Surrogate-model predictions

orthorhombic Zn2SnO4 (100) [spinel (110)]/cubic TmNiSb (110) junction / surrogate r2SCAN+rVV10 / W_sep 2.4 J m-2
Pbam Y4C5(010) on P63/m Ti3Se4(10-10) / surrogate r2SCAN+rVV10 / W_sep 2.33 J m-2
Cr (110) coating on CeO2 (111) / surrogate r2SCAN+rVV10 (remark: this method failed a lab check: a work of adhesion's change between two substrates) / W_sep 2.81 J m-2
I4/mcm Ta5Si3(110) on R-3m PtCoO2(0001) / surrogate r2SCAN+rVV10 / W_sep 6.88 J m-2
hexagonal LaZn5 (0001)/cubic TbMg (111) junction / surrogate r2SCAN+rVV10 / W_sep 2.63 J m-2
cubic Ag (100)/tetragonal Mo2N (001) junction / surrogate r2SCAN+rVV10 / W_sep 2.23 J m-2
orthorhombic ZrO2 (110)/orthorhombic YAlO3 (001) junction / surrogate r2SCAN+rVV10 / W_sep 2.43 J m-2
Cmcm YSi(001) on Pm-3m SrMg(100) / surrogate r2SCAN+rVV10 / W_sep 1.62 J m-2
Y(0001) on BaO-ended BaTiO3(001) (cubic perovskite structure) / surrogate r2SCAN+rVV10 (remark: this method failed a lab check: a work of adhesion's change between two substrates) / W_sep 1.05 J m-2
F-43m InP(110) on R-3m KTbS2(0001) / surrogate r2SCAN+rVV10 / W_sep 0.23 J m-2
I4/mcm W2B(211) on P63/mcm Hf5Ge3(10-10) / surrogate r2SCAN+rVV10 / W_sep 4.75 J m-2
P4/mmm MnPt(001) on Fddd TiGe2(111) / surrogate r2SCAN+rVV10 / W_sep 3.12 J m-2